Approximate values from a learned model (not first-principles results)

* Na2ZnSnTe4 (space group I-42m): ML-r2SCAN direction-averaged phonon thermal conductivity of the isotopically pure crystal at 300 K from the Boltzmann transport equation with r2SCAN 0.7 W/m-K
* double perovskite Sr2CrSbO6 (space group I4/m): ML-r2SCAN E_f -2.6 eV atom⁻¹
* Ag3(CO3)2 (space group P-1): ML-r2SCAN+rVV10 m_h* 1.6 m_0
* Na2SrMg(PO4)2 (space group P21/c): ML-r2SCAN, without spin-orbit coupling, over all directions electron effective mass 0.5 m_0